Estimates, from a fitted model

# ML-estimated bulk modulus B [GPa]; ML-estimated formation enthalpy per atom [eV per atom]; ML-estimated volume per atom [Å³]
AsF₂ 16, -1.8, 16.52
Co₁.₈Zn₀.₂Te₃O₈ 44, -1.2, 14.49
Al₂₃B₆ 90, -0.07, 14.62
Gd₂Ti₂S₇ 80, -1.9, 20.1
Al₁.₀₀₂Ce₀.₀₀₀₂Fe₀.₀₀₂₈HO₂ 150, -2.6, 7.22
ScPd₂ 150, -0.8, 16.46
K₄As₄S₆IN 18, -0.72, 27.3
F4̄3m Y₃.₇₆Gd₀.₂₄PtCd 68, -0.66, 26.7